formula	space group	case	functional	remark	result
Ti4H9N9O5	P-1, no. 2	-	ML-r2SCAN+rVV10	-	n-type DOS effective mass 8.1 m_e
C17H8Br2F4O2	P-1	-	ML-r2SCAN+rVV10 shifted to the HSE06 gap	-	Δn at 589 nm 0.54
Sb2Ni3TiAs4	P-4m2, no. 115	-	ML-r²SCAN	-	interband part of Im ε(ω) at a photon energy of 1.5 eV 29.0
Fe77Nb17Y6 metallic glass	-	-	ML-r²SCAN	a learned potential made the glass	⟨CN⟩ 12.5
FrRbMnF6	P-1, no. 2	-	ML-r2SCAN+U	-	vibrational free energy F_vib at T = 200 K 21.0 meV atom⁻¹
Mg2ScRh3	P-3m1, no. 164	-	ML-r²SCAN	-	luminous transmittance of a 10 nm thick film 32.6 %
KPd2Se3	Imm2	at 300 K	ML-r2SCAN+rVV10	-	κL at 100 nm grain size 0.91 W/(m K)
NaMn3CrSe5	Ama2, no. 40	-	ML-r²SCAN	-	vibrational zero-point energy 26.5 meV atom⁻¹